Estimates from a network trained on simulations for possibly hypothetical materials:

With ML-r²SCAN with HSE06 band edges, we obtain for Mn on Be's site in Ho3MnBe2SnP19 (space group P1) (in the growth that favours it most) (remark: further charges may be stable) a formation energy with the Fermi level at midgap of 0.74 eV.
With ML-r²SCAN with HSE06 band edges, we obtain for Sm on Cd's site in Ag2CdGeS4 (space group Pmn21) (in the growth that favours it most) (remark: further charges may be stable) a formation energy with the Fermi level at midgap of 0.95 eV.
Calculations on a sulfur antisite on the mercury site in BeHg3S4 (space group P-43m) (under the most favorable growth conditions for the defect) with ML-r²SCAN+rVV10 with HSE06 band edges (remark: further charges may be stable) yield a formation energy with the Fermi level at midgap of 1.52 eV.
Calculations on sulfur substituting for phosphorus in SnP2 (space group Pbam) (under the most favorable growth conditions for the defect) with ML-r²SCAN+rVV10 with HSE06 band edges (remark: further charges may be stable) yield a formation energy with the Fermi level at midgap of 0.63 eV.
With ML-r²SCAN with HSE06 band edges, we obtain for an oxygen monovacancy in ordered Sn0.5Si0.5O2 (space group P2) (under the most favorable growth conditions for the defect) (remark: further charges may be stable) a formation energy with the Fermi level at midgap of 0.91 eV.
Calculations on a gallium antisite on the titanium site in Ca3Ta2Ti3Ga3O20 (space group P-1) (under the most favorable growth conditions for the defect) with ML-r²SCAN with HSE06 band edges (remark: further charges may be stable) yield a formation energy with the Fermi level at midgap of 0.70 eV.
Calculations on oxygen substituting for fluorine in Ba2Mg3F10 (space group C2/m) (under the most favorable growth conditions for the defect) with ML-r²SCAN with HSE06 band edges (remark: further charges may be stable) yield a formation energy with the Fermi level at midgap of 1.38 eV.
With ML-r²SCAN+rVV10 with HSE06 band edges, we obtain for a boron monovacancy in Li4AcScB2S8 (space group P2_1) (under the most favorable growth conditions for the defect) (remark: further charges may be stable) a formation energy with the Fermi level at midgap of 1.50 eV.
With ML-r²SCAN with HSE06 band edges, we obtain for bismuth substituting for selenium in Nb2Pd3Se8 (space group Pbam) (under the most favorable growth conditions for the defect) (remark: further charges may be stable) a formation energy with the Fermi level at midgap of 1.34 eV.
Calculations on P on Se's site in Te2Se (space group P63mc) (in the growth that favours it most) with ML-r²SCAN+rVV10 with HSE06 band edges (remark: further charges may be stable) yield a formation energy with the Fermi level at midgap of 1.05 eV.
With ML-r²SCAN+rVV10 with HSE06 band edges, we obtain for gadolinium substituting for thallium in Tl3Sc3HfS8 (space group R-3m) (under the most favorable growth conditions for the defect) (remark: further charges may be stable) a formation energy with the Fermi level at midgap of 0.96 eV.
Calculations on nitrogen substituting for oxygen in MgWO4 (magnesium tungsten oxide) (space group P2/c) (under the most favorable growth conditions for the defect) with ML-r²SCAN with HSE06 band edges (remark: further charges may be stable) yield a formation energy with the Fermi level at midgap of 2.40 eV.
Calculations on aluminum substituting for germanium in LiVRuGe (space group F-43m) (under the most favorable growth conditions for the defect) with ML-r²SCAN with HSE06 band edges (remark: further charges may be stable) yield a formation energy with the Fermi level at midgap of 0.12 eV.
Calculations on antimony substituting for tin in SrSnO3 (strontium tin oxide) (space group Pnma) (under the most favorable growth conditions for the defect) with ML-r²SCAN with HSE06 band edges (remark: further charges may be stable) yield a formation energy with the Fermi level at midgap of -1.30 eV.
With ML-r²SCAN+rVV10 with HSE06 band edges, we obtain for oxygen substituting for aluminum in AlGaB2P2N2 (space group P2_1/m) (under the most favorable growth conditions for the defect) (remark: further charges may be stable) a formation energy with the Fermi level at midgap of 4.87 eV.
With ML-r²SCAN with HSE06 band edges, we obtain for F on O's site in La2Ag2O2TeSe (space group P4mm) (in the growth that favours it most) (remark: further charges may be stable) a formation energy with the Fermi level at midgap of 0.54 eV.
Calculations on sulfur substituting for oxygen in SmHP4O12 (space group P-1) (under the most favorable growth conditions for the defect) with ML-r²SCAN with HSE06 band edges (remark: further charges may be stable) yield a formation energy with the Fermi level at midgap of 1.21 eV.
With ML-r²SCAN+rVV10 with HSE06 band edges, we obtain for Hg on Mg's site in MgCdHg2Se4 (space group I-42m) (in the growth that favours it most) (remark: further charges may be stable) a formation energy with the Fermi level at midgap of -0.01 eV.
Calculations on the magnesium interstitial in AlTaO4 (aluminium tantalate) (space group Pbcn) with an ML model of the study of a defect (r²SCAN, against HSE06's band edges, with one trapped carrier's self-interaction removed) (remark: further charges may be stable) yield a formation energy of the defect with the Fermi level at mid-gap, under growth conditions that favour it of -0.84 eV.
With an ML model of the study of a defect (r²SCAN, against HSE06's band edges), we obtain for the gold interstitial in ordered ZnSe0.75S0.25 (space group R3m) (remark: further charges may be stable) a formation energy of the defect with the Fermi level at mid-gap, under growth conditions that favour it of 1.95 eV.
With ML-r²SCAN with HSE06 band edges, we obtain for promethium substituting for scandium in ordered Sc0.125Al0.875N (space group Cm) (under the most favorable growth conditions for the defect) (remark: further charges may be stable) a formation energy with the Fermi level at midgap of 1.71 eV.
With an ML model of the study of a defect (r²SCAN, against HSE06's band edges), we obtain for the chlorine interstitial in Li2BaSe2 (space group P-3m1) (remark: further charges may be stable) a formation energy of the defect with the Fermi level at mid-gap, under growth conditions that favour it of 2.01 eV.
With ML-r²SCAN with HSE06 band edges, we obtain for a boron monovacancy in stillwellite-type BaBAsO5 (under the most favorable growth conditions for the defect) (remark: further charges may be stable) a formation energy with the Fermi level at midgap of 2.89 eV.
Calculations on an oxygen interstitial in Sr2SiO4 (distrontium silicate) (space group Pnma) with an ML model of the study of a defect (r²SCAN, against HSE06's band edges) (remark: further charges may be stable) yield a formation energy of the defect with the Fermi level at mid-gap, under growth conditions that favour it of 1.94 eV.